Estimates, from a fitted model

# ML-estimated elastic stiffness constant C12 [gigapascals]; ML-estimated Debye temperature Θ_D [kelvin]; ML-estimated thermal conductivity [W m⁻¹ K⁻¹]; ML-estimated bulk modulus K [GPa]
Cu2MnN is 73 352 15.1 120
NaRbSO4 is 25.9 343 1.28 35
IPt is 32.6 128 15.9 35
Zr1.58Cr1.42 is 79 296 14.5 110
SnBe2O4 is 128 670 13.9 190
Pt3Ce is 136 225 5.1 170